* amorphous In39Ba36Ti25 oxide: ML-r²SCAN (remark: a learned potential made the glass) static dielectric constant 15.7
* PdFe2F8 [P21/c], Fe and Pd on each other's sites, charge: 0: ML-r²SCAN close anti-site pair energy 1.23 eV